| formula | space group | functional | result |
|---|---|---|---|
| Li2GeOS2 | Cmc2_1 | ML-HSE06 | high-frequency dielectric constant ε_∞ 3.74 |
| ScGa13As14 | P-4c2 | ML-r2SCAN | electronic dielectric permittivity ε_el (r2SCAN meta-GGA) 11.6 |
| Na5Co7Cu3O18 | R-3 | ML-HSE06 | high-frequency dielectric constant ε_∞ 5.74 |
| Lu2Mn2Cu3As2O13 | P-6m2 | ML-r²SCAN+U and HSE06 | high-frequency dielectric constant ε_∞ 4.28 |